ML estimates for materials that may not exist (not simulated directly)

GaAs0.5Sb0.5/AlAs0.5625P0.4375 on InAs(001)
functional: ML-HSE06 with spin–orbit coupling
remark: this method failed a lab check
hole barrier from the first layer into the second: 0.8 eV

interface of GaAs with Ge₀.₉₆₈₇₅Si₀.₀₃₁₂₅ (substrate: Si(001))
functional: ML-HSE06 with spin–orbit coupling
remark: this method failed a lab check
hole barrier from the first layer into the second: -0.6 eV

In0.375Ga0.625As/Zn0.375Cd0.625S on GaAs(110)
functional: ML-HSE06 with spin–orbit coupling
remark: this method failed a lab check
hole barrier from the first layer into the second: 1.6 eV

interface of Hg₀.₁₈₇₅Cd₀.₆₈₇₅Mg₀.₁₂₅Se with AlSb (substrate: InAs(110))
functional: ML-HSE06 with spin–orbit coupling
remark: this method failed a lab check
hole barrier from the first layer into the second: -1.2 eV

InAs0.1875P0.8125/Cd0.6875Zn0.3125S0.125Se0.875 on Zn0.5Cd0.5Se(001)
functional: ML-HSE06 with spin–orbit coupling
remark: this method failed a lab check
hole barrier from the first layer into the second: 0.5 eV

interface of In₀.₀₆₂₅Ga₀.₉₃₇₅As₀.₉₃₇₅P₀.₀₆₂₅ with AlSb (substrate: InP(001))
functional: ML-HSE06 with spin–orbit coupling
remark: this method failed a lab check
hole barrier from the first layer into the second: -0.3 eV

interface of GaSb₀.₅As₀.₅ with Hg₀.₃₇₅Zn₀.₁₂₅Cd₀.₅S₀.₅Se₀.₅ (substrate: GaAs(001))
functional: ML-HSE06 with spin–orbit coupling
remark: this method failed a lab check
hole barrier from the first layer into the second: 1.2 eV

interface of Zn₀.₆₈₇₅Mg₀.₃₁₂₅O with Al₀.₇₅In₀.₂₅N (substrate: GaN(0001))
functional: ML-HSE06 with spin–orbit coupling
remark: this method failed a lab check
hole barrier from the first layer into the second: 0.0 eV

interface of InP with AlSb₀.₃₇₅As₀.₆₂₅ (substrate: InAs(001))
functional: ML-HSE06 with spin–orbit coupling
remark: this method failed a lab check
hole barrier from the first layer into the second: -0.3 eV

interface of Ga₀.₄₃₇₅In₀.₅₆₂₅P with Mg₀.₆₈₇₅Zn₀.₃₁₂₅Se (substrate: InAs₀.₃₇₅P₀.₆₂₅(001))
functional: ML-HSE06 with spin–orbit coupling
remark: this method failed a lab check
hole barrier from the first layer into the second: 1.1 eV

interface of Zn₀.₈₇₅Mg₀.₁₂₅Se₀.₉₃₇₅Te₀.₀₆₂₅ with Ge₀.₀₃₁₂₅Si₀.₉₆₈₇₅ (substrate: Si(001))
functional: ML-HSE06 with spin–orbit coupling
remark: this method failed a lab check
hole barrier from the first layer into the second: -0.4 eV

interface of AlP₀.₅As₀.₅ with Al₀.₁₂₅In₀.₈₇₅P (substrate: Ge(110))
functional: ML-HSE06 with spin–orbit coupling
remark: this method failed a lab check
hole barrier from the first layer into the second: -0.4 eV